Machine-learning estimates, not calculations

Formula; Method; Remark; Work of separation [J/m²]
Fm-3m HfN(100) on P-3m1 HfS2(0001); surrogate r²SCAN+rVV10; this method failed a lab check: work of separation; 1.7
RuO2(110)/Li3Sb(100); surrogate r²SCAN+rVV10; this method failed a lab check: work of separation; 2.2
Os(0001) on MgO(001) (rock salt structure); surrogate r²SCAN+rVV10; this method failed a lab check: a work of adhesion's change between two substrates; 1
NbB(010)/Ta5B6(111); surrogate r²SCAN+rVV10; -; 5.4
SrF2(110)/LaYO3(100); surrogate r²SCAN+rVV10; -; 1
NbSb2(001)/V2C(111); surrogate r²SCAN+rVV10; -; 3.4
MgSc2S4(110)/Sc2S3(001); surrogate r²SCAN+rVV10; -; 0.9
Nb2B3(010)/Ca2V2O7(101); surrogate r²SCAN+rVV10; this method failed a lab check: work of separation; 1.7
I4/mmm Gd2BiO2(101) on Cmcm SnSe(111); surrogate r²SCAN+rVV10; this method failed a lab check: work of separation; 0.7
Fd-3m LaRu2(100) on P63/mmc Cd(10-11); surrogate r²SCAN+rVV10; -; 2.4
MgAl2C2(10-11)/Ag3PS4(100); surrogate r²SCAN+rVV10; -; 1.2
Nb3Ge(100)/PrOBr(001); surrogate r²SCAN+rVV10; this method failed a lab check: work of separation; 0.6
F-43m AlAs(110) on P42/nmc ZrO2(101); surrogate r²SCAN+rVV10; -; 1.1
Ba(110) bonded to Ti-terminated Ti3SiC2(0001); surrogate r²SCAN+rVV10; this method has passed no lab check, and failed one on pairs that react; 1.7
I-42d CuInSe2(110) on P-4m2 InGaAs2(112) [zincblende (110)]; surrogate r²SCAN+rVV10; -; 1.3
Hf5Al3N(10-10)/LaZn5(10-10); surrogate r²SCAN+rVV10; -; 2.8
CdZnTe2(100) [zincblende (110)]/HgCdTe2(112) [zincblende (110)]; surrogate r²SCAN+rVV10; -; 0.8
Bi(0001) on TiO2(110) (brookite structure); surrogate r²SCAN+rVV10; this method failed a lab check: a work of adhesion's change between two substrates; 0.4
Au(111)/Zr5Al3C(0001); surrogate r²SCAN+rVV10; -; 3.3
Ni3Sn4(001)/HgCdTe2(100) [zincblende (110)]; surrogate r²SCAN+rVV10; this method failed a lab check: work of separation; 0.9
Ba2Nb5O9(001)/Mo2N(001); surrogate r²SCAN+rVV10; -; 3.2
V3S(101)/B(01-12); surrogate r²SCAN+rVV10; this method failed a lab check: work of separation; 4
P21/m NbSe3(001) on P21/m ZrTe3(001); surrogate r²SCAN+rVV10; -; 0.3
Os(0001) bonded to IrSi(011); surrogate r²SCAN+rVV10; this method has passed no lab check, and failed one on pairs that react; 4.1
P-3m1 La2O2Se(0001) on I41/amd ScVO4(101); surrogate r²SCAN+rVV10; -; 1.2
Ta(110)/GdTaO4(010); surrogate r²SCAN+rVV10; this method failed a lab check: work of separation; 1.9
P63/mmc Hf3Al3C5(0001) on P42/mnm CoGa3(111); surrogate r²SCAN+rVV10; -; 2.5
Fd-3m MgCu2(111) on R-3m Sb2Te3(0001); surrogate r²SCAN+rVV10; this method failed a lab check: work of separation; 1.1
ZnTiO3(10-14)/polar orthorhombic ZrO2(110); surrogate r²SCAN+rVV10; -; 2
CuMnAs(100)/Cu(111); surrogate r²SCAN+rVV10; -; 2.6
I4/mmm NbPd3(001) on P4/nmm Ta2Se(001); surrogate r²SCAN+rVV10; -; 1.4